Compound	Space group	Method	Remark	Highest optical phonon frequency at Γ [cm-1]
RbNbTe2	P63/mmc	ML-r2SCANh	without LO-TO splitting	240
Li2FrPdBr6	P-1	ML-r2SCAN+rVV10	without LO-TO splitting	307
Cd2Pd3O8	Amm2	ML-DFT (r2SCAN)	without LO-TO splitting	657
Zn2MnAlO5	Pnma	ML-r2SCAN+U	without LO-TO splitting	768
BaCa2N2	P-3m1	ML-r2SCAN+rVV10	without LO-TO splitting	421
Ra(HF2)2	R3m	ML-DFT (r2SCAN)	without LO-TO splitting	2381
tellurium trioxide	P212121	ML-DFT (r2SCAN)	without LO-TO splitting	874
Ti10Ru3Pt2	R3	ML-DFT (r2SCAN)	without LO-TO splitting	332
cerium monosilicide	F-43m	ML-HSEsol	without LO-TO splitting	259
lithium hexafluorohafnate	P-62m	ML-DFT (r2SCAN)	without LO-TO splitting	565
Ti5SSb2	I4/mcm	ML-DFT (r2SCAN)	without LO-TO splitting	388
Sc2Nb3Si3	P63/mcm	ML-DFT (r2SCAN)	without LO-TO splitting	417
Ba3CdZr4O12	Im-3m	ML-hybrid DFT (HSE06)	without LO-TO splitting	784
LaZrO3	R-3	ML-PBEsol+U	without LO-TO splitting	575
scandium tantalate	I-4m2	ML-PBEsol+U	without LO-TO splitting	766
LaY2Si6N11	P4bm	ML-DFT (r2SCAN)	without LO-TO splitting	1139
Ca2FeSnO6	P21/c	ML-PBEsol+U	without LO-TO splitting	675
Ba2BeAs2	Cmc21	ML-r2SCAN+rVV10	without LO-TO splitting	487
Mg14NiVO16	P4/mmm	ML-r2SCAN+U	without LO-TO splitting	626
Ca3Mg3W2O12	P-1	ML-DFT (r2SCAN)	without LO-TO splitting	855
C2H4N4O2S2	P21/c	ML-r2SCAN+rVV10	without LO-TO splitting	3524
Mg3Zr6Cu2Si3Os2	C2	ML-DFT (r2SCAN)	without LO-TO splitting	378
Ca2ScGaTe5	Cmc21	ML-r2SCAN+rVV10	without LO-TO splitting	274
IrAl3	P63/mmc	ML-DFT (r2SCAN)	without LO-TO splitting	435